# Predictions of a model fitted to DFT (not first-principles results)

* Th3SiS8 (space group I-42m), neutral missing S atom, S-rich: ML-r2SCAN+rVV10 formation enthalpy 3.06 eV
* CaZn2Bi2O7·H2O (space group Aea2), neutral missing Ca atom, Ca-rich: ML-r²SCAN formation enthalpy 8.90 eV
* Mg7BaTe8 (space group F-43m), neutral missing Ba atom, Ba-rich: ML-r2SCAN+rVV10 formation enthalpy 5.95 eV
* Li2SnSe3 (space group P-1), neutral missing Se atom, Se-rich: ML-r²SCAN formation enthalpy 1.11 eV